Estimates, from a fitted model

Columns: ML-estimated polycrystalline bulk modulus [GPa]; ML-estimated Debye temperature Θ_D [K]; ML-estimated melting point [K]; ML-estimated Young's modulus [GPa]; ML-estimated enthalpy of formation [eV/atom]
CoLa2O2F5 = 95, 340, 1503, 101, -3.51
Cu0.6Mn1.4O = 105, 400, 1450, 139, -1.22
Mg2FeH5.88F0.12 = 76, 740, 1133, 152, -0.36
Al4Zr4.5Cr0.5 = 116, 380, 1751, 155, -0.46
GeMn2O5 = 130, 500, 1576, 162, -2.00
Gd2TaBi2P = 77, 200, 1608, 93, -0.89
Ta3Mn2Co3O16 = 199, 520, 1757, 252, -2.21
Zn3Tl2Te4 = 27.3, 150, 1049, 39.1, -0.45